formula  space group  method  distance to the next valence band of its spin [eV]
tetragonal MnCs₂Cl₅  #123  ML-r²SCAN+U+rVV10  0.522